Estimates for ideal, clean interfaces

According to ML-predicted r2SCAN+rVV10, the Pm-3m MgPd(110)/P3_121 GeO2(10-10) interface (remark: this method failed a lab check: work of separation) has an ideal work of separation of 2.96 J/m2.